Compound & Space group & Functional & Remark & top zone-centre optical mode [1/cm] \\
\hline
CaGeS2 & P21/c & ML-r²SCAN+rVV10 & without LO-TO splitting & 336 \\
Ra$_2$PdF$_8$ & C2/m, monoclinic & ML-r²SCAN+U & without LO-TO splitting & 604 \\
HfCoAl & P$\bar{6}$2m, hexagonal & ML-DFT-r2SCAN & without LO-TO splitting & 345 \\
Ba$_5$OSe$_4$ & I4, tetragonal & ML-r²SCAN+rVV10 & without LO-TO splitting & 225 \\